Surrogate-model predictions for materials that may not exist (not first-principles results).

At the ML-r2SCAN level, the (114) surface of Fe5GaAl2 (I4/mmm) shows a work function φ of 4.64 eV.
At the ML-r2SCAN level, LaSi on amorphous ZrO2 (remark: a learned potential made the glass; this method failed a lab check) shows an EWF of 3.57 eV.
According to ML-HSE06 with spin–orbit coupling, an In0.0625Al0.125Ga0.8125N/In0.25Al0.375Ga0.375N heterostructure grown on Al0.5Ga0.5N(10−10) (remark: this method failed a lab check) has a barrier height for holes going from the first layer to the second layer of -0.03 eV.
At the ML-r2SCAN+rVV10 level, a dilute solid solution of niobium in Sb (R-3m, no. 166) shows a solution enthalpy referenced to the pure solute element of 1.64 eV.